Estimated by a model fitted to DFT

beta-Ga2O3 [C2/m], Ba-for-Ga substitution paired with a La-for-Ga substitution by ML-HSE06 hybrid DFT → complex binding energy ((Ba_Ga–La_Ga)^{×} from Ba_Ga^{×} + La_Ga^{×}, positive means attraction) 0.38 eV
ferroelectric orthorhombic HfO2, Cd-for-Hf substitution paired with a W-for-Hf substitution by estimated HSE06 hybrid DFT → complex binding energy ((Cd_Hf–W_Hf)^{••} from Cd_Hf^{×} + W_Hf^{••}, positive means attraction) 0.4 eV
α-Al2O3 [R-3c], B on Al's site next to Se on O's site by estimated HSE06 hybrid DFT → complex binding energy ((B_Al–Se_O)^{×} from B_Al^{×} + Se_O^{×}, positive means attraction) 1.26 eV
4H-SiC [P6_3mc], Zn-for-C substitution paired with a C self-interstitial by estimated HSE06 hybrid DFT → complex binding energy ((Zn_C–C_i)′ from Zn_C′ + C_i^{×}, positive means attraction) 2.19 eV
quartz (SiO2) [P3_221], Hf-for-Si substitution paired with a P-for-O substitution by estimated HSE06 hybrid DFT → complex binding energy (E_F = E_v + E_g/2, positive means attraction) 0.28 eV